Estimates for ideal, clean interfaces

Q: What does ML-estimated r2SCAN+rVV10 give for Ta (110) on 4H-structured SiC (10−10) (remark: this method failed its lab check)?
A: The separation work is 3.87 J m⁻².

Q: What does ML-estimated r2SCAN+rVV10 give for Ti (0001) (P6_3/mmc) covered by Ni2Si (001) (Pnma)?
A: The ideal work of separation (W_sep) is 4.82 J m⁻².

Q: What does ML-estimated r2SCAN+rVV10 give for Nd2O3 (0001) (P-3m1) covered by Pd2Ge (10-10) (P-62m) (remark: this method failed a lab check: work of separation)?
A: The ideal work of separation (W_sep) is 1.2 J m⁻².

Q: What does ML-estimated r2SCAN+rVV10 give for P63/mmc NiSb(10-11) on Cmc21 Rb2S3(110) (remark: this method failed a lab check: work of separation)?
A: The ideal work of separation (W_sep) is 0.92 J m⁻².

Task: estimate the ML-estimated r2SCAN+rVV10 result for LaMg2 (111) (Fd-3m) covered by Pt2B (0001) (P6_3/mmc).
Answer: ideal work of separation (W_sep) 3.77 J m⁻²

Q: What does ML-estimated r2SCAN+rVV10 give for P-62m Pd2Si(11-21) on P63/mmc Ta2GaC(0001)?
A: The ideal work of separation (W_sep) is 4.27 J m⁻².

Q: What does ML-estimated r2SCAN+rVV10 give for ZrGe2 (010) (Cmcm) covered by Co2MnSi (110) (Fm-3m)?
A: The ideal work of separation (W_sep) is 3.26 J m⁻².

Q: What does ML-estimated r2SCAN+rVV10 give for CaSb2O6 (10-12) (P-31m) covered by ZnSnF6 (01-12) (R-3)?
A: The ideal work of separation (W_sep) is 1.1 J m⁻².